Predictions of a model fitted to DFT for real and hypothetical materials (not first-principles results).

We ran ML-r2SCAN+SOC on B11H12N2O2 (P-1) and found that its conduction spin splitting is 0.0 meV.
When CsKSbF5 (P-42m) is calculated with ML-r2SCAN+SOC, the conduction spin splitting is 2.7 meV.
When Si3ZrO8 (I-42m) is calculated with ML-r2SCAN+SOC, the conduction spin splitting is 0.0 meV.
We ran ML-r2SCAN+SOC on Ag2HgSiSe4 (I-42m) and found that its conduction spin splitting is 0.1 meV.
We ran ML-r2SCAN+SOC on CdZnSe2 (R3m) and found that its conduction spin splitting is 0.0 meV.
We ran ML-r2SCAN+SOC on Ba4Sb2TeAs4S6 (Cc) and found that its conduction spin splitting is 5.0 meV.
When Hf2N2S (Immm) is calculated with ML-r2SCAN+SOC, the conduction spin splitting is 0.0 meV.
We ran ML-r2SCAN+SOC on ZnAl2SiN4 (P21) and found that its conduction spin splitting is 0.0 meV.
When Rb4PaZnCl12 (C2/m) is calculated with ML-r2SCAN+SOC, the conduction spin splitting is 0.0 meV.
When ZnScNpO6 (P3) is calculated with ML-r2SCAN+SOC, the conduction spin splitting is 13.7 meV.
We ran ML-r2SCAN+SOC on Lu(HF)(TlF4)2F (P21/m) and found that its conduction spin splitting is 0.0 meV.
When Cs2BO2(OH) (Pnma) is calculated with ML-r2SCAN+SOC, the conduction spin splitting is 0.0 meV.
We ran ML-r2SCAN+SOC on LiAgF2 (Cmcm) and found that its conduction spin splitting is 0.0 meV.
When AcPO3 (P21/m) is calculated with ML-r2SCAN+SOC, the conduction spin splitting is 0.0 meV.
When Sr4CaS5 (I4/mmm) is calculated with ML-r2SCAN+SOC, the conduction spin splitting is 0.0 meV.
We ran ML-r2SCAN+SOC on Rb4Na4Sn3PoTe12 (P-1) and found that its conduction spin splitting is 0.0 meV.
When Tl2S2 (P-62m) is calculated with ML-r2SCAN+SOC, the conduction spin splitting is 0.0 meV.
When YNbO4 (yttrium niobate) (C2/c) is calculated with ML-r2SCAN+SOC, the conduction spin splitting is 0.0 meV.
We ran ML-r2SCAN+SOC on Ca3Ba3PdO8 (R-3m) and found that its conduction spin splitting is 0.0 meV.
We ran ML-r2SCAN+SOC on Rb2SnF4 (Pnma) and found that its conduction spin splitting is 0.0 meV.
We ran ML-r2SCAN+SOC on FrP5 (Pmc21) and found that its conduction spin splitting is 0.3 meV.
When Na2U2SiO8F2 (I41/amd) is calculated with ML-r2SCAN+SOC, the conduction spin splitting is 0.0 meV.
When Zn2TeS (P41212) is calculated with ML-r2SCAN+SOC, the conduction spin splitting is 0.0 meV.
When Na2K3ReO6 (C2/m) is calculated with ML-r2SCAN+SOC, the conduction spin splitting is 0.0 meV.